Output of a DFT surrogate for possibly hypothetical materials (not calculations)

ML-DFT (r2SCAN) run on Ba2Ir2AlIn3 (space group Cm) finished: mean interband ε″ (800–2500 nm) = 29.3
ML-DFT (r2SCAN) run on Y7Sc7Ag4Se4 (space group Pm) finished: ωp,min = 0.86 eV
ML-DFT (r2SCAN) run on PtAu2Al2Si (space group P212121), neutral Pt vacancy finished: change in total cell magnetization due to one vacancy = 0.001 μB
ML-r2SCAN + spin-orbit coupling run on Li8ThMo6O24 (space group P-1) finished: bandgap (r2SCAN, SOC included) = 4.12 eV
ML-DFT (r2SCAN) run on ordered Ba0.25Ca0.75O (space group P42/mnm), T/K = 300 finished: heat-capacity-weighted anharmonic linewidth-to-frequency ratio in percent = 4.35
ML-DFT (r2SCAN) run on Ca7MgBe8Rh8 (space group P4/mmm) finished: interband part of Im ε(ω) at a photon energy of 1 eV = 27.0
ML-r2SCAN with HSE06's shift run on Hf0.65Si0.31Zr0.04O2 glass (remark: a learned potential made the glass; this method failed a lab check) finished: index of refraction at 633 nm = 1.904
ML-r2SCAN+U+rVV10 and HSE06 run on C3H3MnLiO6 (space group P213) finished: absolute hydrostatic piezoelectric constant dh = 0.38 pC/N
ML-r2SCAN+rVV10 run on HgCdSeTe (space group P422) finished: vibrational free energy at 100 K = 5.1 meV per atom
ML-DFT (r2SCAN) run on ordered Ta0.25Nb0.75Ir (space group Pmma) finished: mean acoustic wave velocity = 2.87 km/s
ML-DFT (r2SCAN) run on CuAgAuGa (space group F-43m) finished: A^U = 14.6
ML-DFT (r2SCAN) run on Ba2MgUO6 (space group P21/c) finished: IIR of the strongest band = 1528 km/mol
ML-DFT (r2SCAN) run on K2Li14Pb3S14 (space group Fm-3m) finished: vibrational free energy at 298 K = 2 meV per atom
ML-DFT (r2SCAN) run on ordered Ba1.5Ca1.5Zn4Cu5Au3 (space group Cm) finished: formation energy with SOC = -0.32 eV per atom
ML-DFT (r2SCAN) run on SiOsGe (space group Ima2) finished: ρλ along the most favorable axis = 37.1 ×10⁻¹⁶ Ω m²
ML-r2SCAN+rVV10 run on PtMoTe2 (space group P-3m1) finished: density of states at the Fermi level with spin-orbit coupling = 0.480 per eV per atom